| compound | space group | system | theory | remark | result |
|---|---|---|---|---|---|
| Th4BiSb2As | P2/m | - | ML-r²SCAN+rVV10 | - | width of hyperbolic range 0.00 eV |
| NiRh2O4 | Fd-3m | - | ML-r²SCAN+U and HSE06 | - | ionic permittivity 3.6 |
| Im-3m Fe(110) on Fm-3m TiN(100) | - | - | ML-r²SCAN+rVV10 | - | shortest distance across 2.0 Å |
| Ir(001)/NiGe(210) stack | - | - | ML-r²SCAN+rVV10 | this method failed a lab check | work of adhesion (at most twice the metal's surface energy) 3.8 J/m² |
| BiYBa | Cm | - | ML-r²SCAN+rVV10 | - | sunlight absorbed by an opaque piece 63 % |
| Ni$_{2}$MnO$_{4}$ | P4$_{2}$/mbc | - | ML-r²SCAN+U | - | volume 9.8 Å³/atom |
| InNaO$_{2}$ | R$\bar{3}$m | - | ML-DFT-r2SCAN | - | hole mass (along c) 7 m_e |
| ZnLi$_{2}$F$_{4}$ | I4/mmm | - | ML-DFT-r2SCAN | - | elastic constant (C12) 48 GPa |
| GaMnSr$_{2}$O$_{5}$ | Fmmm | - | ML-r²SCAN+U+rVV10 | - | magnetisation 0.00 T |
| BaLaBiNiO6 | P1 | - | ML-r²SCAN+U | - | Debye temperature 379 K |
| IrSbS4 | C2/m | - | ML-r²SCAN and r²SCAN+rVV10 | - | electronic polarisability 22 Å³ per formula unit |
| Na2MgSe2 | Ibam | - | ML-DFT-r2SCAN | - | hole mass (along c) 0.8 m_e |
| PaAs | P$\bar{6}$m2 | neutral missing arsenic atom (VAs), As-rich growth conditions | ML-DFT-r2SCAN | - | change of net moment 0.0 μB |
| C$_{10}$H$_{18}$N$_{2}$HgO$_{8}$ | P2$_{1}$/c | - | ML-r²SCAN+rVV10 | - | elastic constant (C11) 29 GPa |
| Nb(110)/ScPO$_{4}$(100) stack | - | - | ML-r²SCAN+rVV10 | - | spacing 1.9 Å |
| ZrCSnAs | Cmcm | - | ML-r²SCAN+rVV10 | - | highest plasma frequency 5.6 eV |